{"formula": "NaLiAs2O4", "sg": "No. 1", "xc": "ML-DFT-r2SCAN", "hole effective mass [m0]": 2.88}
{"formula": "Mg(WH2N5)2·4H2O", "sg": "No. 2", "xc": "ML-r²SCAN+rVV10", "hole effective mass [m0]": 7.9}
{"formula": "SrTeO4", "sg": "P21/c", "xc": "ML-DFT-r2SCAN", "hole effective mass [m0]": 4.7}
{"formula": "Na2LiSb", "sg": "Cmcm", "xc": "ML-r²SCAN+rVV10, without spin-orbit coupling, averaged at 300 K, over all directions", "average hole effective mass [m0]": 0.65}